ML estimates for materials that may not exist:

Calculations on Rb8Zn2GaI13 in P-3, #147 with ML-r2SCAN yield a modulus of rigidity of 4.8 GPa. With ML-r2SCAN, we obtain for Na10PdSn12 in I-43m, #217 a modulus of rigidity of 12 GPa. With ML-r2SCAN, we obtain for K3NaBiOsO9 in P6_3/mmc, #194 a modulus of rigidity of 25 GPa. With ML-r2SCAN, we obtain for Mo2Sc3O7 in Fmmm, #69 a modulus of rigidity of 71 GPa. With ML-r2SCAN, we obtain for CaAg2Au4Sn in R-3m, #166 a modulus of rigidity of 15 GPa. With ML-r2SCAN, we obtain for AgZnIn4 in I422, #97 a modulus of rigidity of 11 GPa. Calculations on Nb6MgGa in P6_3/mcm, #193 with ML-r2SCAN yield a modulus of rigidity of 51 GPa. With ML-r2SCAN, we obtain for Tm5Sb3 in P4/nmm, #129 a modulus of rigidity of 40 GPa. With ML-r2SCAN, we obtain for Ca4Zn3InAg4 in P4/mbm a modulus of rigidity of 18 GPa. With ML-r2SCAN+U, we obtain for Ti2V3O10 in Pmn2_1, #31 a modulus of rigidity of 102 GPa. Calculations on FeVSi2O6 in Pna2_1, #33 with ML-r2SCAN+U yield a modulus of rigidity of 52 GPa. Calculations on RbAu in Pm-3m with ML-r2SCAN yield a modulus of rigidity of 9 GPa. Calculations on MgNbVIr3Sb3 in Cm, #8 with ML-r2SCAN yield a modulus of rigidity of 68 GPa. With ML-r2SCAN, we obtain for Ca2GdSiN in P4/mmm, #123 a modulus of rigidity of 63 GPa. Calculations on Y3C2N in P-3m1, #164 with ML-LDA yield a modulus of rigidity of 86 GPa. With ML-r2SCAN, we obtain for Zr5CTe3 in Pmm2, #25 a modulus of rigidity of 51 GPa. Calculations on LaAlIn2Si2Ge in P2/m, #10 with ML-r2SCAN+rVV10 yield a modulus of rigidity of 36 GPa. Calculations on ScMgRh4In2 in P4/mmm, #123 with ML-r2SCAN yield a modulus of rigidity of 80 GPa. Calculations on TiSn2O4 in C2/m, #12 with ML-r2SCAN+rVV10 yield a modulus of rigidity of 29 GPa. With ML-r2SCAN+U, we obtain for Cu3Pa7O19 in C2, #5 a modulus of rigidity of 49 GPa. Calculations on TiS in Fm-3m, #225 with ML-r2SCAN yield a modulus of rigidity of 64 GPa. With ML-r2SCAN, we obtain for Mg2AlSn2P5 in P2_1, #4 a modulus of rigidity of 33 GPa. Calculations on TaAu3 in Amm2 with ML-r2SCAN yield a modulus of rigidity of 50 GPa. With ML-r2SCAN, we obtain for TaWBC in Amm2, #38 a modulus of rigidity of 223 GPa. With ML-r2SCAN+rVV10, we obtain for Li3InSiSe5 in Pna21 a modulus of rigidity of 15 GPa. With ML-r2SCAN, we obtain for Zr3Ti4Al4Ga6Rh17 in P-1, #2 a modulus of rigidity of 85 GPa. Calculations on Y2Mg3Si2BC in P4/mbm, #127 with ML-r2SCAN yield a modulus of rigidity of 73 GPa. Calculations on Y6Ni2Pt in Immm, #71 with ML-r2SCAN yield a modulus of rigidity of 23 GPa. Calculations on TiVCrFeNi2O9 in P-3c1, #165 with ML-r2SCAN+U yield a modulus of rigidity of 87 GPa. With ML-r2SCAN, we obtain for I7Al in Im-3m a modulus of rigidity of 4.2 GPa. Calculations on W2RuIr in P4/mmm, #123 with ML-r2SCAN yield a modulus of rigidity of 175 GPa. Calculations on LaTcSi3 in I4mm with ML-r2SCAN yield a modulus of rigidity of 56 GPa.